Estimates for ideal, clean interfaces

Formula  Theory  Remark  Ideal work of separation [J m⁻²]
Au(111) grown on TaP(103)  ML-estimated r²SCAN+rVV10  -  1.97
BP(111)B grown on AgScO$_{2}$(0001)  ML-estimated r²SCAN+rVV10  -  1.87
Be(0001) grown on LaGa$_{2}$(10-11)  ML-estimated r²SCAN+rVV10  -  2.18
FeAl$_{6}$(100) grown on YF$_{3}$(010)  ML-estimated r²SCAN+rVV10  this method failed a lab check: work of separation  0.62